Properties predicted by machine learning for possibly hypothetical materials (not simulated directly).

With ML-r²SCAN, we obtain for LiBe4N3 (P21) a Fröhlich α (holes) of 2.21.